## hilgardite-type Eu2B5O9Br
ML-r²SCAN results
predicted least direct gap with spin-orbit coupling: 1.09 eV

## Fe4 Mg2 O12 P2 V1 (R3, #146)
ML-r2SCAN+U results
elastic constant (C33): 217 GPa

## Al2 Te6 Zn3 (R3, #146)
ML-r2SCAN+rVV10 and r2SCAN results
hole polaron mass: 0.80 m_e

## Ga2 N1 Ni1 O8 Te1 Zn1 (R3, #146)
ML-r2SCAN+U and HSE06 results
largest shear thickness coupling k2: 7.3 %